Estimated by a model fitted to DFT

estimated HSE gives the Sr_Al–Ti_Al center in AlN (aluminum nitride) (remark: shallow levels aren't counted) a transition level above valence band (-1/-2) of 5.5 eV.
ML-estimated HSE gives Si on Hf's site next to interstitial vanadium (V, which isn't a vacancy) in monoclinic HfO2 in P21/c a binding energy (positive if they attract) (Fermi level at the conduction band's bottom) of 0.85 eV.
ML-estimated HSE predicts that the In_Ga–C_i center in GaN (gallium nitride) (remark: shallow levels aren't counted) has a transition level above valence band (+2/+1) of 1.2 eV.
ML-predicted HSE predicts that silicon-vacancy-assisted migration of silicon-site zirconium in 4H-SiC (neutral charge state) has a migration barrier of 5.81 eV.
surrogate HSE gives Lu on Al's site next to Mo on Al's site in α-Al2O3 in R-3c a binding energy (positive if they attract) (Lu_Al(0) + Mo_Al(+1) → Lu_Al–Mo_Al(+1)) of 0.16 eV.
surrogate HSE gives the C_O–N_i center in bixbyite In2O3 in Ia-3, No. 206 (remark: shallow levels aren't counted) a transition level below conduction band (+3/+1) of 0.03 eV.
ML-r²SCAN gives Au migration by the interstitial mechanism in La2O3 in P-3m1 (hexagonal, charge +3) a migration barrier of 1.42 eV.
ML-predicted HSE gives the Ge_Zn–Ni_i center in ZnO (zinc oxide) (remark: shallow levels aren't counted) a transition level above valence band (+3/+2) of 1.08 eV.
ML-r²SCAN gives Co migration by the interstitial mechanism in Si in Fd-3m (diamond-cubic, charge -1) a migration barrier of 0.35 eV.
ML-predicted HSE gives the La_Mg–Ni_Mg center in MgO (magnesium oxide) (remark: shallow levels aren't counted) a transition level above valence band (+2/+1) of 0.94 eV.
ML-HSE predicts that the Cd_Hf–Hf_i center in ordered Hf0.5Zr0.5O2 in Pc, No. 7 (an ordered alloy) has a binding energy (positive if they attract) (Cd_Hf(-2) + Hf_i(+2) → Cd_Hf–Hf_i(0)) of 1.69 eV.
ML-estimated HSE gives the Si_Ge–Zn_Ge center in Ge a binding energy (positive if they attract) (Fermi level at mid-gap) of -0.05 eV.
ML-predicted HSE predicts that Ag on Ga's site next to Sc on Ga's site in beta-Ga2O3 in C2/m (remark: shallow levels aren't counted) has a transition level above valence band (+1/0) of 0.62 eV.
estimated HSE predicts that the F_Si–N_Si center in zinc blende Si0.5Ge0.5 (an ordered alloy) has a binding energy (positive if they attract) (Fermi level at mid-gap) of 1.14 eV.
ML-estimated HSE predicts that chlorine substituting for oxygen neighboring a vanadium interstitial in monoclinic ZrO2 in P21/c, No. 14 (remark: shallow levels aren't counted) has a transition level above valence band (+3/+2) of 2.94 eV.
ML-estimated HSE predicts that the N_O–P_O center in alpha-quartz SiO2 has a binding energy (positive if they attract) (between neutral defects) of 2.39 eV.